Predictions of a model fitted to DFT for possibly hypothetical materials

ML-HSE06 run on AgSnP in P6_3/mmc finished: estimated energy gap = 0.00 eV